Estimated by a model fitted to DFT

| Compound | Symmetry | Case | Method | Result |
|---|---|---|---|---|
| β-Ga2O3 | C2/m | Be on Ga's site next to interstitial Cu | ML-estimated HSE06 | binding energy (positive if they attract) (Be_Ga(-1) + Cu_i(+1) → Be_Ga–Cu_i(0)) 1.11 eV |
| 2H-MoS2 | - | Mo-site Sc adjacent to Mo-site Ti (Sc(Mo)–Ti(Mo)) | estimated HSE06 | binding energy (positive if they attract) (Fermi level at the valence band's top) 0.22 eV |
| bixbyite In2O3 | Ia-3 | Mo on In's site next to W on In's site | ML-HSE06 | binding energy (positive if they attract) (Mo_In(+2) + W_In(+3) → Mo_In–W_In(+5)) -1.87 eV |
| GaInO4Zn | P2/m | O-site F adjacent to Zn-site Sn (F(O)–Sn(Zn)), ordered mixed crystal | ML-estimated HSE06 | binding energy (positive if they attract) (Fermi level at the conduction band's bottom) 0.03 eV |
| HfO4Zr | Pc | Zr-site Ca adjacent to Hf-site Si (Ca(Zr)–Si(Hf)), ordered mixed crystal | ML-predicted HSE06 | binding energy (positive if they attract) (between neutral defects) 1.27 eV |
| 4H-SiC | P63mc | Si on C's site next to a vacancy of Si | ML-HSE06 | binding energy (positive if they attract) (Si_C(+1) + v_Si(0) + h⁺ → Si_C–v_Si(+2)) 3.52 eV |
| alpha-quartz GeO2 | - | Ge-site W adjacent to the Ge vacancy (W(Ge)–V(Ge)) | surrogate HSE06 | binding energy (positive if they attract) (between neutral defects) 3.43 eV |
| m-HfO2 | - | Hf-site In adjacent to Hf-site Nb (In(Hf)–Nb(Hf)) | ML-estimated HSE06 | binding energy (positive if they attract) (In_Hf(-1) + Nb_Hf(-1) → In_Hf–Nb_Hf(-2)) -0.16 eV |